* Ta3S (space group P4/nmm): ML-r2SCAN+rVV10 cohesive energy 7.5 eV/atom
* La5Co4 (space group C2/m): ML-r2SCAN meta-GGA cohesive energy 4.2 eV/atom
* Cu3AlAs2 (space group Cm): ML-r2SCAN meta-GGA cohesive energy 3.6 eV/atom
* KTiTlSiS5 (space group Cmcm): ML-r2SCAN meta-GGA cohesive energy 4.2 eV/atom
* CaIr3ZnAl (space group P2/m): ML-r2SCAN meta-GGA cohesive energy 5.4 eV/atom
* TiBiSe (space group Fmmm): ML-r2SCAN meta-GGA cohesive energy 3.9 eV/atom
* Pu2O2(CN2) (space group P-3m1): ML-r2SCAN meta-GGA cohesive energy 6.3 eV/atom
* Zn11AlSn (space group C2/m): ML-r2SCAN meta-GGA cohesive energy 1.7 eV/atom
* Mg3Al12TeMo2W6 (space group P4_132): ML-r2SCAN meta-GGA cohesive energy 4.7 eV/atom
* Y10Ge3Te3 (space group P-62m): ML-r2SCAN+rVV10 cohesive energy 5.0 eV/atom
* La8CrPd2 (space group C2/m): ML-r2SCAN meta-GGA cohesive energy 4.2 eV/atom
* PdHfIrRh (space group I-4m2): ML-r2SCAN meta-GGA cohesive energy 6.5 eV/atom
* PbTi2Se4 (space group C2/m): ML-r2SCAN meta-GGA cohesive energy 4.3 eV/atom
* Cu4SiGeO5 (space group Ima2): ML-r2SCAN meta-GGA cohesive energy 4.8 eV/atom
* Ca2SnBr6 (space group R-3m): ML-r2SCAN+rVV10 cohesive energy 3.6 eV/atom
* Sr4Ca3ZrSi2Pb2O12 (space group P2/m): ML-r2SCAN meta-GGA cohesive energy 5.7 eV/atom